Calculated results with some random noise added

At the approximate HSE06 level, the F_O-Sc_Hf complex in ferroelectric orthorhombic HfO2 shows a +1/0 transition level relative to the CBM (downward) of 5.77 eV.

According to approximate HSE06, La on Zr's site next to N on O's site in HfZrO4 (space group Pc) (an ordered alloy) (remark: La_Zr–N_O(+4) has rearranged away from the named sites; La_Zr–N_O(+4) may not be converged) has a +4/+2 ionization level above the VBM of 1.34 eV.

At the approximate HSE06 level, the first-neighbour pair formed by Sc on the Si sublattice and one Ga atom in place of a host Si atom in 4H-SiC shows a binding energy (positive if they attract) (Ga_Si(0) + Sc_Si(0) → Ga_Si–Sc_Si(0)) of 0.64 eV.

According to approximate HSE06, the F_O-N_O pair in α-Al2O3 (remark: F_O–N_O(+4) may not be converged; the host may rearrange around F_O–N_O(+4)) has a binding energy (positive if they attract) (F_O(+1) + N_O(+3) → F_O–N_O(+4)) of -1.51 eV.